Estimates for ideal, clean interfaces

a Zr2Ni (101)/FeAl6 (100) junction was studied in surrogate r2SCAN+rVV10, where its work of separation W_sep equals 3.75 J/m^2.
Within surrogate r2SCAN+rVV10, P6222 NbGe2(10-11) on P63/mmc Nb2AlC(0001) is found to have a work of separation W_sep of 4.18 J/m^2.
Within surrogate r2SCAN+rVV10, a Ba2ZnN2 (110)/MgMoN2 (10-10) junction is found to have a work of separation W_sep of 1.64 J/m^2.
a Co2FeAl (110)/Ag (110) junction was studied in surrogate r2SCAN+rVV10, where its work of separation W_sep equals 2.69 J/m^2.
Within surrogate r2SCAN+rVV10, a BiO2 (100)/LaFeO3 (100) junction is found to have a work of separation W_sep of 0.9 J/m^2.
Within surrogate r2SCAN+rVV10, a β-W (110)/VFeSb (110) junction (remark: this method failed a lab check: work of separation) is found to have a work of separation W_sep of 4.17 J/m^2.
Pm-3m ScPt(111) on I4/mmm Pt2Si(101) was studied in surrogate r2SCAN+rVV10, where its work of separation W_sep equals 2.92 J/m^2.
Within surrogate r2SCAN+rVV10, Fddd BaAu2P4(111) on R3m Sb2TeSe2(0001) is found to have a work of separation W_sep of 0.6 J/m^2.
a PdTe (0001)/HoHg (100) junction was studied in surrogate r2SCAN+rVV10, where its work of separation W_sep equals 3.15 J/m^2.
Within surrogate r2SCAN+rVV10, a TaO2 (110)/TiSi2 (001) (Fddd) junction is found to have a work of separation W_sep of 2.03 J/m^2.
an Y4C5 (010)/KLaS2 (0001) junction was studied in surrogate r2SCAN+rVV10 (remark: this method failed a lab check: work of separation), where its work of separation W_sep equals 0.55 J/m^2.
Within surrogate r2SCAN+rVV10, P4/mmm CoPt(100) on P42/mnm MoO2(100) is found to have a work of separation W_sep of 1.93 J/m^2.
Within surrogate r2SCAN+rVV10, Pm-3m CsPbF3(110) on I4/mmm Na2HgO2(001) is found to have a work of separation W_sep of 0.28 J/m^2.
Within surrogate r2SCAN+rVV10, Fm-3m Ir(110) on Fm-3m GeTe(100) (remark: this method failed a lab check: work of separation) is found to have a work of separation W_sep of 2.97 J/m^2.
a Ca (100)/RuB2 (110) junction was studied in surrogate r2SCAN+rVV10, where its work of separation W_sep equals 2.42 J/m^2.
Within surrogate r2SCAN+rVV10, Bi (0001) on top of W5Si3 (101) (remark: this method has passed no lab check, and failed one on pairs that react) is found to have a work of separation W_sep of 1.47 J/m^2.